Approximate values: calculated results with some random noise added.

For PdSi (011) [Pnma] on top of YCuO$_2$ (10$\bar{1}$0) [P6$_3$/mmc] (remark: this method failed a lab check: a barrier's change between two metals on one substrate), approximate r2SCAN+rVV10 with HSE06 band edges gives the Schottky barrier to the valence band as 2.6 eV.
Using approximate r2SCAN, we find that the (2+/+) level relative to the valence band maximum for the $\mathrm{Sn_{C}}$–$\mathrm{Sn_{C}}$ complex in diamond (C) (remark: Sn_C–Sn_C(+2) may not be converged; Sn_C–Sn_C(+1) may not be converged) is about 0.50 eV.
Result for Zn_Al or Zn_Ga at the Al$_{0.25}$Ga$_{0.75}$As/GaAs(001) interface (2D concentration of 1.56×10¹⁴ atoms per cm²), approximate HSE06 level, E(solute at interface) − E(solute in bulk GaAs): 0.03 eV.
Result for the Si/amorphous Ti$_{0.50}$Si$_{0.50}$ interface (sample 2) with Se in place of Si at site 1 of layer 2 (neighboring atoms: 1 Ti and 4 Si), approximate r2SCAN (VASP, relaxed) level, ΔSBH for electrons: 0.29 eV.
The short answer is that the approximate HSE06 metastable (−/2−) level's depth below the conduction band minimum for a vacancy of O next to interstitial H in hexagonal La2O3 (P-3m1) is 0.68 eV.
For P42/mbc SeO2(100) on C2/c Ta2O5(100), approximate r2SCAN+rVV10 with HSE06 band edges gives the conduction-band edge of the film above that of the substrate as about -0.6 eV.
Within approximate HSE06 + SOC, the valence-band edge of the first layer above that of the second layer for an Al$_{0.0625}$Ga$_{0.9375}$N/In$_{0.3125}$Ga$_{0.6875}$N heterostructure on a (0001) ZnO substrate (remark: this method failed a lab check: barrier for holes) comes to about -0.19 eV.
With approximate HSE06, the highest saddle-point energy for solute jumps for diffusion of O-site N via O vacancies in rock-salt MgO (Fm$\bar{3}$m, no. 225, +1 charge state) is about 3.2 eV.
